CsAlSe$_2$ [I4/mcm]
functional: ML-r2SCAN+rVV10
mean electron mass: 0.39 electron masses